Machine-learning estimates, not calculations

{"compound": "I4/mmm Gd2BiO2(101) on P-6m2 NbN(10-10)", "method": "ML-r2SCAN+rVV10", "interfacial work of separation [J m-2]": 1.41}
{"compound": "Cmcm ZrGe2(010) on P63/mmc Re(0001)", "method": "ML-r2SCAN+rVV10", "interfacial work of separation [J m-2]": 3.95}
{"compound": "P6/mmm YCo5(0001) on R-3m Bi2Te3(0001)", "method": "ML-r2SCAN+rVV10", "remark": "this method failed a lab check: work of separation", "interfacial work of separation [J m-2]": 1.54}
{"compound": "Pm-3m CsPbBr3(110) on Pnma AlO2H(100)", "method": "ML-r2SCAN+rVV10", "interfacial work of separation [J m-2]": 0.36}